compound & space group & case & method & remark & result \\
\hline
Th2Co2In & Cmmm & - & ML-r²SCAN & - & shear modulus 36 GPa \\
Sr$_2$Nb$_2$O$_7$ (010) with a MgAg (110) overlayer & - & - & ML-r²SCAN+rVV10 with HSE06 band edges & this method failed a lab check & electron injection barrier 0.0 eV \\
KLuNi$_7$GeO$_{11}$ & Pmm2, No. 25 & - & ML-r²SCAN+U and HSE06 & - & total (electronic + ionic) dielectric constant 11 \\
interface of SrSnO$_3$ with LaScO$_3$ grown on PrScO$_3$(001) & - & - & an ML model of a dielectric-dependent hybrid + SOC & this method failed a lab check & valence band lineup (SrSnO$_3$ measured from LaScO$_3$) -0.7 eV \\
MgTiIrAl & F$\bar{4}$3m, No. 216 & zinc incorporated on the aluminum sublattice (Zn$_{\mathrm{Al}}$) & ML-r²SCAN with HSE06 band edges & further charges may be stable & E(0/1+) - E$_{VBM}$ 0.1 eV \\
Pd & Fm-3m & dilute Zn solute & ML-r²SCAN & - & enthalpy of solution from the pure element -1.5 eV \\
PtGe$_2$ (110) with a TiRu (111) overlayer & - & - & ML-r²SCAN+rVV10 & this method failed a lab check & work of interfacial separation 3.6 J m⁻² \\
Al2LuYO6 & P-1 & - & ML-r²SCAN, averaged at 300 K, over all directions & - & direction-averaged hole mass 3.2 mₑ \\
NaAlSe$_2$ & I4$_1$/amd, No. 141 & - & ML-DD-r²SCANH with spin-orbit coupling & - & estimated E$_g$ 3.1 eV \\
Ca$_6$La$_4$Ag$_3$Au$_5$O$_{21}$ & P2, No. 3 & - & ML-r²SCAN & - & formation energy from the elements -2.1 eV per atom \\
Ti$_5$ZnGa$_3$Fe$_5$Sn$_2$ (100) & I4/mmm, No. 139 & - & ML-PBEsol & - & work function Φ 4.4 eV \\
InP (001)/VSi$_2$ interface & - & - & ML-r²SCAN & - & interface energy E$_{int}$ 1.5 J m⁻² \\